Estimates for ideal, clean interfaces

| crystal | theory | remark | ideal work of separation [J/m^2] |
|---|---|---|---|
| film of Pt(100) on Pt2Ge3(100) | ML-estimated r²SCAN+rVV10 | - | 4.07 |
| film of Ru(0001) on SrCl2(110) | ML-estimated r²SCAN+rVV10 | this method failed a lab check: work of separation | 0.62 |
| film of ZnSe(110) on K2HgO2(001) | ML-estimated r²SCAN+rVV10 | - | 0.24 |
| film of VRh3(100) on SrH2(100) | ML-estimated r²SCAN+rVV10 | this method failed a lab check: work of separation | 2.16 |
| film of PtSn(10-10) on Th(100) | ML-estimated r²SCAN+rVV10 | - | 2.65 |
| NiAl(110)/Mo-terminated Mo3Si(110) interface | ML-estimated r²SCAN+rVV10 | this method has passed no lab check, and failed one on pairs that react | 4.17 |
| film of Mo2GaC(10-10) on ScPtSb(100) | ML-estimated r²SCAN+rVV10 | this method failed a lab check: work of separation | 1.64 |
| film of ThCu2P2(0001) on OsSi(100) | ML-estimated r²SCAN+rVV10 | - | 2.49 |